Machine-learning estimates for possibly hypothetical materials (not simulated directly):

ML-DFT-r2SCAN predicts that the (20-1) surface of Ba3FeNb2O9 [C2/m] has an ionization potential of 2.4 eV. ML-DFT-r2SCAN predicts that largely disordered Al3Ru/HfSiO4, with 7 interfacial O atoms per nm² (remark: a learned potential made the glass) has a work of separation with slabs frozen at the interface geometry of 2.3 J m⁻². ML-r2SCAN+rVV10 with HSE06 band edges predicts that a Mg-on-Al substitution in AlHg2AgTe4 [I-42m, no. 121] (remark: further charges may be stable) has a trap level Et − Ev (−/0) of 0.0 eV. ML-DFT-r2SCAN gives Zn2Cu3Sr3 [Cmcm, no. 63] a plasma frequency ωp of 3.2 eV. ML-HSE06+SOC gives Zn0.5Cd0.0625Mg0.4375S0.25Se0.75/GaAs on GaAs(110) (remark: this method failed a lab check) a valence band offset (Zn0.5Cd0.0625Mg0.4375S0.25Se0.75 relative to GaAs) of -1.4 eV. ML-DFT-r2SCAN gives BaMo on amorphous ZrO2 (remark: a learned potential made the glass) a work of separation with slabs frozen at the interface geometry of 2.7 J m⁻². ML-r2SCAN+rVV10 predicts that the Ag (110)–monolayer α-In2Se3 (octahedral In down) interface has an unrelaxed interfacial cleavage energy of 0.9 J m⁻². ML-DFT-r2SCAN predicts that Ga4GeO7 [Pmn21, no. 31] has a heat of formation of -1.8 eV atom⁻¹. ML-DFT-HSE06 gives C9H12F9OP [R3c, no. 161] an ε∞ of 2.1. ML-r2SCAN+rVV10 with HSE06 band edges gives trigonal La2O3 (01-11) with a CuInS2 (110) overlayer a valence band offset (CuInS2 relative to La2O3) of 1.7 eV. ML-DFT-HSE06 gives titanium phosphide [Ia-3d, no. 230] an estimated band gap Eg of 0.0 eV. ML-DFT-r2SCAN gives CoSi on AlP(001) an interface energy E_int of 1.9 J m⁻². ML-DFT-r2SCAN gives SnCaF6 [Fm-3m, no. 225] an incompressibility of 63 GPa. ML-r2SCAN with HSE06 band edges gives a S-on-P substitution in LaP8 [P-1, no. 2] (remark: further charges may be stable) a trap level Et − Ev (0/+) of 0.9 eV. ML-DFT-r2SCAN gives VPt2 on CdTe(001) an interface energy E_int of 1.1 J m⁻². ML-r2SCAN+rVV10 with HSE06 band edges gives the Rh (111)–monolayer SnO interface (remark: this method failed a lab check) an n-type Schottky barrier height of 1.8 eV. ML-r2SCAN+rVV10 gives the PdBi2–monolayer Bi2Se3 interface an unrelaxed interfacial cleavage energy of 0.4 J m⁻². ML-DFT-r2SCAN predicts that the (311) surface of Zr10TaFe2Ir6Os [Fm-3m] has a workfunction of 3.6 eV. ML-r2SCAN+rVV10 predicts that KIn2AlSb2Te2 [P-4m2] has an incompressibility of 32 GPa. ML-r2SCAN+rVV10 gives the Pt (111)/Co-terminated CoSi (111) interface (remark: this method failed a lab check) an interface separation energy of 4.0 J m⁻². ML-r2SCAN with HSE06's shift predicts that amorphous GeTeS (atomic ratio Ge:Te:S = 36:52:12) (remark: a learned potential made the glass; this method failed a lab check) has an estimated Tauc bandgap Eg of 0.6 eV. ML-r2SCAN+rVV10 predicts that SrZrP2 [R-3m] has a shear modulus of 57 GPa. ML-r2SCAN+rVV10 gives AgAs5S8 [P-42m, no. 111] an incompressibility of 22 GPa. ML-r2SCAN+rVV10 on a learned potential's paths predicts that Zn migration by the vacancy mechanism in Rb2Zn5As4 [Cmcm] (charge: 2, path: the easiest) has a migration energy barrier of 1.0 eV.